## YSc$_{2}$Fe (space group No. 62), (001) surface plane
ML-DFT (r2SCAN) results
E$_{vac}$ − E$_{F}$: 3.0 eV

## BaGa$_{2}$O$_{4}$ (space group No. 62)
ML-DFT (r2SCAN) results
clamped-ion permittivity ε$_{∞}$ computed with the r2SCAN functional: 4.2

## amorphous Al$_{2}$O$_{3}$/Y$_{2}$O$_{3}$-doped SiO$_{2}$ (10.1 mol% Al$_{2}$O$_{3}$ and 8.9 mol% Y$_{2}$O$_{3}$)
ML-DFT (r2SCAN) results
remark: a learned potential made the glass
energy of formation (E$_{form}$): -3.1 eV per atom

## Cs$_{2}$KVF$_{6}$ (space group No. 166)
ML-r2SCAN+U and HSE06 results
high-frequency dielectric constant ε$_{∞}$: 2.2

## GaScO$_{3}$ (space group No. 148)
ML-DFT (r2SCAN) results
shear modulus: 87 GPa

## Sc$_{2}$O$_{3}$(100) grown on Bi$_{2}$GeTe$_{4}$(0001), fit 2
ML-r2SCAN+rVV10 results
remark: this method failed a lab check
W$_{sep}$: 0.5 J m-2

## TiW(111) [bcc (111)] grown on CuMnAs(001)
ML-r2SCAN+rVV10 results
remark: this method failed a lab check
W$_{sep}$: 4.3 J m-2

## amorphous SiO$_{2}$-Ta$_{2}$O$_{5}$ (30.7 mol% Ta$_{2}$O$_{5}$, balance SiO$_{2}$)
an ML model of a learned potential results
mass per unit volume: 4.4 g/cm³

## AlZnAg2Rh2 (space group P63/mmc)
ML-DFT (r2SCAN) results
shear modulus: 49 GPa

## Ti3NTe (space group I-4), neutral N vacancy, N-rich
ML-DFT (r2SCAN) results
E$_{f}$: 3.9 eV

## Fm-3m Cu(100) on R-3m CdCl2(0001)
ML-r2SCAN+rVV10 with HSE06 band edges results
remark: this method failed a lab check
electron Schottky barrier: 0.3 eV

## K3Cu2O5 (space group Cmmm), (110) surface
ML-r2SCAN+U+rVV10 results
VBM depth below vacuum: 4.1 eV

## film of Ni(001) on PbF$_{2}$(110)
ML-r2SCAN+rVV10 results
remark: this method failed a lab check
W$_{sep}$: 0.9 J m-2

## PbTiO3/BaTiO3 on NdGaO3(001)
an ML model of a dielectric-dependent hybrid + SOC results
remark: this method failed a lab check
conduction band step from PbTiO$_{3}$ to BaTiO$_{3}$: -0.1 eV

## Sr$_{3}$ZnO$_{4}$ (space group No. 65), point defect Zn$_\text{i}$
ML-r2SCAN with HSE06 band edges results
remark: further charges may be stable
(+/0) defect level above the top of the valence band: 3.2 eV

## Fe12CoO4(PO4)7 (space group P1)
ML-r2SCAN+U results
bulk modulus B$_{0}$: 109 GPa

## amorphous Al52Si24Ac24 oxide
ML-DFT (r2SCAN) results
remark: a learned potential made the glass
energy of formation (E$_{form}$): -3.2 eV per atom

## monolayer GaS on ZrC(100)
ML-r2SCAN+rVV10 results
unrelaxed work of separation W$_{sep}$: 0.5 J m-2

## La$_{3}$MnCuSb$_{4}$ (space group No. 156)
ML-DFT (r2SCAN) results
E$_{f}$: -1.0 eV per atom

## Rb$_{2}$PbTiO$_{4}$ (space group No. 160)
ML-DFT (r2SCAN) results
E$_{f}$: -2.2 eV per atom

## SrBi$_{2}$Ta$_{2}$O$_{9}$(100)/Ga$_{2}$AsP(100) [zincblende (110)] heterojunction, fit 2
ML-r2SCAN+rVV10 with HSE06 band edges results
valence band step from Ga$_{2}$AsP to SrBi$_{2}$Ta$_{2}$O$_{9}$: -2.8 eV

## Ag2NiCl6 (space group C2/m)
ML-r2SCAN+U+rVV10 results
effective mass of electrons: 3 m_0

## P-4m2 InGaSb2(100) [zincblende (110)] on P4/nmm TmOI(001)
ML-r2SCAN+rVV10 results
remark: this method failed a lab check
W$_{sep}$: 0.2 J m-2

## amorphous Zr0.8Ti0.2O2 on 4H-SiC
ML-r2SCAN with hybrid band edges results
remark: a learned potential made the glass; this method failed a lab check
electron injection barrier: 0.0 eV

## YBi2Nb3O11 (space group Pn-3)
ML-hybrid DFT (HSE06) results
predicted bandgap: 0.0 eV

## Zn2AlPO6 (space group C2/c)
ML-DFT (r2SCAN) results
remark: without LO-TO splitting
top zone-centre optical mode: 976 cm-1

## CsBa$_{2}$ReN$_{4}$ (space group No. 13)
ML-hybrid DFT (HSE06) results
predicted bandgap: 3.0 eV

## Si$_{0.6875}$Ge$_{0.21875}$Sn$_{0.09375}$/SiGe (Ge content 46.875%) heterostructure, strained to Si$_{0.75}$Ge$_{0.25}$ (001)
ML-HSE06 + SOC results
remark: this method failed a lab check
conduction band step from Si$_{0.6875}$Ge$_{0.21875}$Sn$_{0.09375}$ to Si$_{0.53125}$Ge$_{0.46875}$: 0.1 eV

## CuRhSn$_{2}$O$_{6}$ (space group No. 7)
ML-r2SCAN+rVV10 results
E$_{f}$: -1.4 eV per atom

## film of Cr(110) on BaWO$_{4}$(001)
ML-r2SCAN+rVV10 with HSE06 band edges results
electron Schottky barrier: 1.5 eV

## YAuIn$_{2}$ (space group No. 139), (112) surface plane
ML-DFT (r2SCAN) results
E$_{vac}$ − E$_{F}$: 3.9 eV

## BL CdCl$_{2}$
ML-r2SCAN+rVV10 results
remark: this method failed a lab check
work of separation W$_{sep}$: 0.18 J m-2